Within ML-r2SCAN+U and HSE06, Ga₂InV₇AsO₂₃ [Pnma, no. 62] is found to have a high-frequency dielectric constant ε_∞ of 4.08.
Sr2P7I [P21/m] was studied in ML-r2SCAN and r2SCAN+rVV10, where its high-frequency dielectric constant ε_∞ equals 6.44.
hexagonal LaCu₂(101̄1)/cubic GeTe(110), lattice match 2 was studied in ML-r2SCAN+rVV10 (remark: this method failed a lab check), where its work of separation equals 1.77 J m-2.
Within ML-r2SCAN, Sr4Ti3Ga2SeO15 [P-42m] is found to have a static relative permittivity of 54.1.
Within ML-r2SCAN+rVV10, CuTeSCl [P2₁/c, no. 14] is found to have a valence-band hole effective mass of 2.65 m_0.
BiTlS2 [P63/mmc] was studied in ML-r2SCAN+rVV10, where its bulk elastic modulus equals 47.6 GPa.
TlNbC₂O₆ [Fddd, no. 70] was studied in ML-HSE06, where its predicted band gap E_g equals 3.54 eV.
the manganese chromium oxide Mn₄CrO₈ [C2/m, no. 12] was studied in ML-HSE06, where its predicted band gap E_g equals 2.03 eV.